Estimates for ideal, clean interfaces

Compound; Method; Remark; Result
F-43m ZnTe(110) on I4/mmm KrF2(101); ML-predicted r2SCAN+rVV10; -; separation work 1.3 J m⁻²
R-3m LiPb(10-11)/Fd-3m Pd13Te3(100); ML-predicted r2SCAN+rVV10; -; separation work 2.3 J m⁻²
Pmmn Cu3Al(001)/Pm-3m LaPb3(110); ML-predicted r2SCAN+rVV10; -; separation work 1.8 J m⁻²
Pm-3m FeCo(110)/R-3m NaTmS2(10-14); ML-predicted r2SCAN+rVV10; this method failed a lab check: work of separation; separation work 1.7 J m⁻²
Pnnm CrB4(001)/P6/mmm TaB2(0001); ML-predicted r2SCAN+rVV10; -; separation work 5.4 J m⁻²
P4/mmm Ba2Nb5O9(001) on F-43m CuI(110); ML-predicted r2SCAN+rVV10; this method failed a lab check: work of separation; separation work 0.7 J m⁻²
R-3m KSmS2(0001)/I4/m Ga2Te5(100); ML-predicted r2SCAN+rVV10; -; separation work 0.3 J m⁻²
Cmcm ZrSi(001)/Fd-3m Si(100); ML-predicted r2SCAN+rVV10; this method failed a lab check: work of separation; separation work 2.2 J m⁻²
I4/mcm Zr2Ni(110)/P42/mnm IrO2(101); ML-predicted r2SCAN+rVV10; -; separation work 6.6 J m⁻²
WB(110)–Ru(0001) interface; ML-predicted r2SCAN+rVV10; this method has passed no lab check, and failed one on pairs that react; ideal work of separation (W_sep) 4.7 J m⁻²
Fm-3m Co2MnSi(111)/Fm-3m Li2Te(111); ML-predicted r2SCAN+rVV10; this method failed a lab check: work of separation; separation work 1.2 J m⁻²
Pnma Ni2Ge(001)/Pnma HfSi(001); ML-predicted r2SCAN+rVV10; -; separation work 3.8 J m⁻²
P-3m1 HfTe2(0001)/Pm-3m HoRh(111); ML-predicted r2SCAN+rVV10; -; separation work 1.5 J m⁻²
Pm-3n Nb3Sn(111)/P63/mmc Ho(0001); ML-predicted r2SCAN+rVV10; -; separation work 3.2 J m⁻²
Cmcm NbB(111)/P4/mmm TaRu(110); ML-predicted r2SCAN+rVV10; -; separation work 5.2 J m⁻²
I4/mcm Nb5Si3(101)/P42/mnm MoO2(101); ML-predicted r2SCAN+rVV10; -; separation work 3.5 J m⁻²